- Rb2ThF6 (P-62m, no. 189): ML-r2SCAN shifted to the HSE06 gap ordinary index n_o at 589 nm (E ⊥ c) 1.52